# A fitted model's guesses for possibly hypothetical materials (not calculations)

Q: What does ML-r²SCAN, from the Fermi surface give for Ti7Al4Ni8O [Fmm2, no. 42]?
A: The mean plasma energy ħω_p is 1.86 eV.

Q: What does ML-r2SCAN give for MgCr3Re2N5 [P-4m2]?
A: The free-carrier plasma frequency is 2.61 eV.

Task: estimate the ML-r²SCAN+rVV10 result for LiSi (lithium monosilicide) [I4_1/a, no. 88].
Answer: free-carrier plasma frequency 1.54 eV

Q: What does ML-r2SCAN give for Sc3Rh4P4 [Pmma, no. 51]?
A: The free-carrier plasma frequency is 2.34 eV.

Task: estimate the ML-r2SCAN result for V2FeNi9 [Cmmm, no. 65].
Answer: free-carrier plasma frequency 2.49 eV

Task: estimate the ML-r2SCAN result for Fe5IrB2 [I4/mcm, no. 140].
Answer: free-carrier plasma frequency 3.59 eV

Q: What does ML-r2SCAN give for Zn3AuAl12 [P4/mmm, no. 123]?
A: The free-carrier plasma frequency is 9.43 eV.

Task: estimate the ML-r2SCAN result for Ti2Nb2Pd [I4/mmm, no. 139].
Answer: free-carrier plasma frequency 4.50 eV

Q: What does ML-r2SCAN give for TaPt [P4/mmm, no. 123]?
A: The free-carrier plasma frequency is 6.72 eV.

Task: estimate the ML-r2SCAN result for VInCoNi [Pmmm, no. 47].
Answer: free-carrier plasma frequency 3.03 eV

Task: estimate the ML-r2SCAN result for ThMg26B54 [P6/mmm, no. 191].
Answer: free-carrier plasma frequency 4.03 eV

Task: estimate the ML-r2SCAN result for BaAu2Sn2 [P4/nmm].
Answer: free-carrier plasma frequency 4.78 eV

Q: What does ML-r2SCAN give for Pd8InSi2 [Cmmm, no. 65]?
A: The free-carrier plasma frequency is 4.72 eV.

Q: What does ML-r2SCAN give for Sc3AuSi3 [Pnma, no. 62]?
A: The free-carrier plasma frequency is 1.92 eV.

Task: estimate the ML-r2SCAN result for BaCa3Pd [Pm-3m, no. 221].
Answer: free-carrier plasma frequency 2.77 eV

Task: estimate the ML-r2SCAN result for TaAgGa2 [P4/mmm].
Answer: free-carrier plasma frequency 5.22 eV

Task: estimate the ML-r2SCAN result for MnNbZn10Pd [I4mm, no. 107].
Answer: free-carrier plasma frequency 3.56 eV

Task: estimate the ML-r2SCAN result for La5CdSi2 [I4/mcm, no. 140].
Answer: ħω_p (r²SCAN) 1.77 eV

Q: What does ML-r2SCAN give for HfRhAu2 [P4/mmm, no. 123]?
A: The free-carrier plasma frequency is 4.42 eV.

Q: What does ML-r2SCAN give for Mn4Fe8AlB4 [P-4m2, no. 115]?
A: The free-carrier plasma frequency is 2.75 eV.

Q: What does ML-r2SCAN give for LaNi2GaP [P4/nmm, no. 129]?
A: The free-carrier plasma frequency is 4.12 eV.

Task: estimate the ML-r2SCAN result for YMgInAl [Pmmm].
Answer: free-carrier plasma frequency 5.13 eV

Q: What does ML-r2SCAN give for Mg8Li2Zn [Immm, no. 71]?
A: The free-carrier plasma frequency is 5.83 eV.

Task: estimate the ML-r2SCAN result for LiFe2Ge [Pmmn, no. 59].
Answer: free-carrier plasma frequency 3.39 eV

Task: estimate the ML-r2SCAN result for Y2RhPtAl4 [Amm2, no. 38].
Answer: free-carrier plasma frequency 4.02 eV

Task: estimate the ML-r2SCAN result for MnCo4Ga3 [C2/m, no. 12].
Answer: free-carrier plasma frequency 3.19 eV

Task: estimate the ML-r²SCAN, from the Fermi surface result for Zr3Zn9Ni6GeIrPd3 [R32, no. 155].
Answer: mean plasma energy ħω_p 3.26 eV

Task: estimate the ML-r2SCAN result for Sc4AgPt3 [P4/mmm, no. 123].
Answer: free-carrier plasma frequency 5.83 eV

Task: estimate the ML-r2SCAN result for La6MgZn3Cu2 [P4_2nm, no. 102].
Answer: free-carrier plasma frequency 3.13 eV

Task: estimate the ML-r2SCAN result for Y3NiPt2Al3 [P-62m, no. 189].
Answer: free-carrier plasma frequency 4.08 eV

Q: What does ML-r2SCAN give for Sm (samarium) [Pnma, no. 62]?
A: The free-carrier plasma frequency is 3.04 eV.

Task: estimate the ML-r2SCAN result for La4CuAlAs2F2 [P6_3/mmc, no. 194].
Answer: free-carrier plasma frequency 1.84 eV